Neural-network predictions for real and hypothetical materials

[ML-DFT (r2SCAN)] Pd in P4_132, Sc in dilute solid solution: enthalpy of solution from the pure element = -3.67 eV
[ML-DFT (r2SCAN)] Pt in P4132, dilute Ti solute: enthalpy of solution from the pure element = -4.14 eV
[ML-DFT (r2SCAN)] Mn in I-43m, In in dilute solid solution: enthalpy of solution from the pure element = -0.15 eV
[ML-DFT (r2SCAN)] Au in Fm-3m, Sb in dilute solid solution: enthalpy of solution from the pure element = 0.60 eV
[ML-DFT (r2SCAN)] bcc W, La in dilute solid solution: enthalpy of solution from the pure element = 4.82 eV
[ML-DFT (r2SCAN)] Ir in Fm-3m, Cu in dilute solid solution: enthalpy of solution from the pure element = 0.48 eV
[ML-DFT (r2SCAN)] Zr in P63/mmc, dilute Cu solute: enthalpy of solution from the pure element = 0.58 eV
[ML-DFT (r2SCAN)] Y in P6_3/mmc, Bi in dilute solid solution: enthalpy of solution from the pure element = -1.90 eV
[ML-DFT (r2SCAN)] Hf in P63/mmc, dilute S solute: enthalpy of solution from the pure element = -0.46 eV